LaAg₄Sn intermetallic in F4̄3m by ML-r2SCAN meta-GGA → plasma frequency 3.5 eV